# Properties predicted by machine learning for real and hypothetical materials (not calculations)

Sc2CuSn2 in C2/m | ML-r2SCAN | inverse volume compressibility: 83 GPa
Nd6IrLi in P-31c | ML-r2SCAN | inverse volume compressibility: 36 GPa
tetragonal Zr₂NbAs₂ (zirconium niobium arsenide) in P4/mbm, No. 127 | ML-r2SCAN | inverse volume compressibility: 146 GPa
Mn15Se19 in P63/m | ML-r2SCAN | inverse volume compressibility: 47 GPa
monoclinic Ba₅Ti₂N₆ (barium titanium nitride) in C2/c, No. 15 | ML-r2SCAN | inverse volume compressibility: 62 GPa
monoclinic La₇YSn₂₀ intermetallic in C2/c, No. 15 | ML-r2SCAN | inverse volume compressibility: 58 GPa
cryolite-type sodium hexafluoromanganate(III) | ML-r2SCAN+U | inverse volume compressibility: 49 GPa
orthorhombic HfPa₂SiN₂ in Pmmn, No. 59 | ML-r2SCAN | inverse volume compressibility: 181 GPa
rhombohedral InSb₅Pt₅Se₂ in R3, No. 146 | ML-r2SCAN | inverse volume compressibility: 124 GPa
orthorhombic Li₂GeTe₂S in Cmc2₁, No. 36 | ML-r2SCAN+rVV10 | inverse volume compressibility: 29 GPa
Ni2Rh in P-3m1 | ML-r2SCAN | inverse volume compressibility: 224 GPa
Y4MgSiNiO9 in Cmcm | ML-r2SCAN | inverse volume compressibility: 149 GPa
trigonal PtAgSn₂ intermetallic in P3̄m1, No. 164 | ML-r2SCAN | inverse volume compressibility: 99 GPa
orthorhombic Ca₃Ni₂Au intermetallic in Cmmm, No. 65 | ML-r2SCAN | inverse volume compressibility: 52 GPa
rhombohedral Mn₂S (manganese sulfide) in R3̄m, No. 166 | ML-r2SCAN+rVV10 | inverse volume compressibility: 55 GPa
monoclinic Th₂Zn₂As₃N in C2, No. 5 | ML-r2SCAN | inverse volume compressibility: 87 GPa
tetragonal CdInP₂ (cadmium indium phosphide) in P4̄m2, No. 115 | ML-r2SCAN+rVV10 | inverse volume compressibility: 65 GPa
rhombohedral LaNi₂RhGa₄ intermetallic in R3̄m, No. 166 | ML-r2SCAN | inverse volume compressibility: 111 GPa
Na3GaF6 in R-3c | ML-r2SCAN | inverse volume compressibility: 47 GPa
tetragonal Sc₂RuPt₃Si₄ (scandium ruthenium platinum silicide) in P4̄m2, No. 115 | ML-r2SCAN | inverse volume compressibility: 181 GPa
orthorhombic La₄Al₂PdAu intermetallic in Amm2, No. 38 | ML-r2SCAN | inverse volume compressibility: 53 GPa
YNi4Si4 in R-3m | ML-r2SCAN | inverse volume compressibility: 160 GPa
cubic Y₅Ru₃Ga₂ intermetallic in I2₁3, No. 199 | ML-r2SCAN | inverse volume compressibility: 90 GPa
MnIr3Ga2 in Cmmm | ML-r2SCAN | inverse volume compressibility: 242 GPa
tetragonal Y₁₃In₃Pt₈Au₄ intermetallic in P4/mmm, No. 123 | ML-r2SCAN | inverse volume compressibility: 99 GPa
triclinic Ni₅Sr₃Sb₂P₃ in P1, No. 1 | ML-r2SCAN | inverse volume compressibility: 69 GPa
tetragonal LaMg₄Zn₈ intermetallic in I4/mmm, No. 139 | ML-r2SCAN | inverse volume compressibility: 66 GPa
orthorhombic YMn₃Co₅Sn intermetallic in Pmm2, No. 25 | ML-r2SCAN | inverse volume compressibility: 120 GPa
hexagonal Y₃ZnMn₃Sn₂ intermetallic in P6̄2m, No. 189 | ML-r2SCAN | inverse volume compressibility: 70 GPa
hexagonal Hf₄N₂AsTe in P6̄m2, No. 187 | ML-r2SCAN | inverse volume compressibility: 172 GPa
rhombohedral ZnAl₂Sb₂As₆O₂₄ in R3̄, No. 148 | ML-r2SCAN+U | inverse volume compressibility: 67 GPa
tetragonal Fe₅TiSi₄ (iron titanium silicide) in P4/mmm, No. 123 | ML-r2SCAN | inverse volume compressibility: 262 GPa